Approximate values from a learned model

Y$_8$TiO$_{14}$ [P6$_3$, #173] / ML-r2SCAN meta-GGA (remark: without LO-TO splitting) / highest-frequency Γ mode without LO–TO splitting: 733 cm-1
BeP$_2$ [P4$_1$2$_1$2, #92] / ML-r2SCAN meta-GGA (remark: without LO-TO splitting) / highest-frequency Γ mode without LO–TO splitting: 634 cm-1
La$_6$Gd$_4$S$_{15}$ [C2/m, #12] / ML-r2SCAN+rVV10 (remark: without LO-TO splitting) / highest-frequency Γ mode without LO–TO splitting: 328 cm-1
YAu$_2$Ge$_2$ [I4/mmm, #139] / ML-r2SCAN meta-GGA (remark: without LO-TO splitting) / highest-frequency Γ mode without LO–TO splitting: 262 cm-1
Zn3Cd3Hg4Se10 [P-1] / ML-r2SCAN meta-GGA (remark: without LO-TO splitting) / highest-frequency Γ mode without LO–TO splitting: 220 cm-1
RbTlTe [Pnma, #62] / ML-r2SCAN+rVV10 (remark: without LO-TO splitting) / highest-frequency Γ mode without LO–TO splitting: 118 cm-1
ZnTm2Se4 [Imm2] / ML-r2SCAN+rVV10 (remark: without LO-TO splitting) / highest-frequency Γ mode without LO–TO splitting: 229 cm-1
NaVPO5 [P21/m] / ML-r2SCAN meta-GGA (remark: without LO-TO splitting) / highest-frequency Γ mode without LO–TO splitting: 1138 cm-1
KNdCdTe3 [Cmcm] / ML-r2SCAN+rVV10 (remark: without LO-TO splitting) / highest-frequency Γ mode without LO–TO splitting: 165 cm-1
Sr$_2$Y$_4$Al$_6$Te$_3$Se$_{14}$ [P$\bar{1}$, #2] / ML-r2SCANh (remark: without LO-TO splitting) / highest-frequency Γ mode without LO–TO splitting: 429 cm-1
Sr3LuInO6 [R-3c] / ML-r2SCAN+U (remark: without LO-TO splitting) / highest-frequency Γ mode without LO–TO splitting: 581 cm-1
SrBi$_4$Fe$_4$TiO$_{15}$ [Cm, #8] / ML-r2SCAN+U (remark: without LO-TO splitting) / highest-frequency Γ mode without LO–TO splitting: 745 cm-1